Neural-network predictions

Calculations on the Nb3Te4(10-10) [P63/m]/As2Te3(201) [C2/m] interface with ML-r²SCAN+rVV10 (remark: this method failed a lab check) yield a work of separation of 0.92 J m-2. With ML-r²SCAN+rVV10, we obtain for C2/m HgCdO2(11-1) on P-4m2 AlGaAs2(112) [zincblende (110)] (remark: this method failed a lab check) a work of separation of 1.26 J m-2. With ML-r²SCAN+rVV10, we obtain for the CaPtO3(011) [Cmcm]/GdGaO3(100) [Pnma] interface (remark: this method failed a lab check) a work of separation of 2.37 J m-2. Calculations on the NiAl(110) [Pm-3m]/PbBr2(001) [Pnma] interface, coincidence cell 2 with ML-r²SCAN+rVV10 (remark: this method failed a lab check) yield a work of separation of 0.46 J m-2. Calculations on the AgAlSe2(101) [I-42d]/Cu2HgSiTe4(001) [I-42m] interface with ML-r²SCAN+rVV10 (remark: this method failed a lab check) yield a work of separation of 0.45 J m-2. With ML-r²SCAN+rVV10, we obtain for the PbSe(100) [Fm-3m]/TeO3(0001) [R-3c] interface (remark: this method failed a lab check) a work of separation of 1.91 J m-2. With ML-r²SCAN+rVV10, we obtain for the Bi2Ir2O7(100) [Fd-3m]/ZrO2(001) [P42/nmc] interface (remark: this method failed a lab check) a work of separation of 1.15 J m-2. Calculations on the Bi3Se4(0001) [R-3m]/SnO2(100) [P42/mnm] interface with ML-r²SCAN+rVV10 (remark: this method failed a lab check) yield a work of separation of 0.40 J m-2. Calculations on the ScPdSb(110) [F-43m]/NaErS2(10-14) [R-3m] interface with ML-r²SCAN+rVV10 (remark: this method failed a lab check) yield a work of separation of 0.75 J m-2. With ML-r²SCAN+rVV10, we obtain for Pm-3m Ca3BiN(100) on 4H SiC(11-20) (remark: this method failed a lab check) a work of separation of 2.05 J m-2. With ML-r²SCAN+rVV10, we obtain for the BaBiO3(001) [C2/m]/TiS2(0001) [P-3m1] interface (remark: this method failed a lab check) a work of separation of 0.66 J m-2. With ML-r²SCAN+rVV10, we obtain for the TaIrTe4(001) [Pmn21]/Pt2B(0001) [P63/mmc] interface (remark: this method failed a lab check) a work of separation of 1.38 J m-2. With ML-r²SCAN+rVV10, we obtain for the KF(100) [Fm-3m]/BaMoO4(001) [I41/a] interface (remark: this method failed a lab check) a work of separation of 0.50 J m-2. Calculations on Pm-3m SrMg(110) on C2/m Ga4GeO8(001) with ML-r²SCAN+rVV10 (remark: this method failed a lab check) yield a work of separation of 2.45 J m-2. With ML-r²SCAN+rVV10, we obtain for the CuCrO2(1-102) [R-3m]/AlN(10-10) [P63mc] interface (remark: this method failed a lab check) a work of separation of 2.00 J m-2. With ML-r²SCAN+rVV10, we obtain for the TiAl3(101) [I4/mmm]/MoTe2(0001) [P63/mmc] interface (remark: this method failed a lab check) a work of separation of 0.88 J m-2. With ML-r²SCAN+rVV10, we obtain for the LiNbO2(0001) [P63/mmc]/GaF3(01-12) [R-3c] interface (remark: this method failed a lab check) a work of separation of 0.92 J m-2. Calculations on the Ta3B2(100) [P4/mbm]/Mg(0001) [P63/mmc] interface with ML-r²SCAN+rVV10 (remark: this method failed a lab check) yield a work of separation of 2.75 J m-2. With ML-r²SCAN+rVV10, we obtain for the Rb2Se3(010) [Cmc21]/ScAl3N4(010) [Cm] [wurtzite (11-20)] interface (remark: this method failed a lab check) a work of separation of 0.62 J m-2. Calculations on F-43m CuI(111)A on P63/mmc BaNiO3(11-20) with ML-r²SCAN+rVV10 (remark: this method failed a lab check) yield a work of separation of 0.69 J m-2. With ML-r²SCAN+rVV10, we obtain for the WC(10-10) [P-6m2]/CaSb2O6(10-12) [P-31m] interface (remark: this method failed a lab check) a work of separation of 1.33 J m-2. With ML-r²SCAN+rVV10, we obtain for the TiAlN2(001) [P4/mmm] [rock salt (100)]/CuBS2(101) [I-42d] interface (remark: this method failed a lab check) a work of separation of 1.67 J m-2. Calculations on the LiZnP(110) [F-43m]/SrSnO3(010) [Pnma] interface with ML-r²SCAN+rVV10 (remark: this method failed a lab check) yield a work of separation of 1.45 J m-2. Calculations on the BaTiO3(010) [Amm2]/La2SiO5(010) [P21/c] interface with ML-r²SCAN+rVV10 (remark: this method failed a lab check) yield a work of separation of 1.38 J m-2.